Surrogate-model predictions for real and hypothetical materials (not calculations):

With ML-r²SCAN, we obtain for La6CrSn2S14 (P1) a static dielectric constant of 18.5. With ML-HSEsol, we obtain for Co2Mn4O11 (C2/c) a static dielectric constant of 15.7. With ML-PBEsol+U, we obtain for La7W7O30 (R-3) a static dielectric constant of 27.1. Calculations on Ba2Si5N8 (Pmn21) with ML-r²SCAN yield a static dielectric constant of 11.7. With ML-r²SCAN, we obtain for Ca3Ta2O8 (C2/m) a static dielectric constant of 10.9. Calculations on Mn2O(PO4) (Pnma) with ML-r2SCAN+U and HSE06 yield a static dielectric constant of 9.8. Calculations on SrGd2Se4 (Cmcm) with ML-r²SCAN yield a static dielectric constant of 18.0. With ML-r2SCAN+U and HSE06, we obtain for Ni2Bi2Mo3Pb3O13 (C2/m) a static dielectric constant of 34.0.